In place of calculations or measurements, all entries below give a machine-learned model's estimate of what the named method would yield. Some random noise has been added.

The ML-predicted HSE06 result for the binding energy Eb (positive if bound) for neutral defects of P_{O}–Clᵢ in θ-aluminum(III) oxide is about 1.4 eV.
If ML-predicted HSE06 is used for a defect pair of silver at an interstitial site and substitutional carbon on the tellurium site (Agᵢ–C_Te) in cubic ZnTe, the resulting Eb (positive if bound) for neutral defects is 1.8 eV.
The table lists the ML-predicted HSE06 E<sub>b</sub> for neutral defects (positive = bound) for a complex of an interstitial C atom and an interstitial vanadium atom in rutile GeO<sub>2</sub> (P4<sub>2</sub>/mnm) as 2.1 eV.
For B on Ti's site next to interstitial N in tetragonal SrTiO3 (I4/mcm), the E<sub>b</sub> (positive means attraction) for neutral defects at the ML-predicted HSE06 level of theory is 1.2 eV.
At the ML-predicted HSE06 level, the association energy (energy cost of separating the pair) for neutral pair from neutral constituents for a Si$_{O}$-Na$_{i}$ pair in tetragonal SrTiO$_{3}$ is about 1.1 eV.
In the case of a single vanadium adatom directly beside a single S adatom in 1L-MoTe2, the pair dissociation energy (energy needed to split the neutral pair into isolated neutral defects) from ML-predicted HSE06 is about 1.23 eV.
We consider Na on In's site next to interstitial Hf in bixbyite In2O3 (Ia-3), for which the ML-predicted HSE06 binding energy (energy released on pairing) for neutral pair from neutral constituents is 6.2 eV.
We consider a complex of Bi on the In site and an interstitial Al atom (Bi_In–Al_i) in ZB indium(III) phosphide, for which the ML-predicted HSE06 E_bind (isolated defects minus complex) for neutral pair from neutral constituents is 0.74 eV.
The predicted association energy (isolated defects minus complex) for neutral defects for the (Na<sub>i</sub>–Hf<sub>Be</sub>) defect complex in wurtzite beryllium oxide, using ML-predicted HSE06, is about -0.1 eV.
The complex binding energy (energy cost of separating the pair) for neutral pair from neutral constituents that ML-predicted HSE06 assigns to Cu on Sc's site next to interstitial Zn in cubic Sc2O3 (Ia-3) is 6.25 eV.
Q: What is the ML-predicted HSE06 binding energy Eb (neutral pair from neutral constituents, positive if bound) for substitutional Si on the Zn site neighboring Ag in an interstitial position in zinc blende ZnSe (F-43m)? A: 0.19 eV.
Here the complex binding energy for neutral defects (positive = bound) for C on Al's site next to N on O's site in theta-Al2O3 (C2/m) is given by ML-predicted HSE06 as about 5.0 eV.
In the ML-predicted HSE06 description of a sodium–bromine defect pair (Naᵢ–Br_O) in theta-aluminium oxide, the pair binding energy (positive means attraction) for neutral defects is about -1.12 eV.
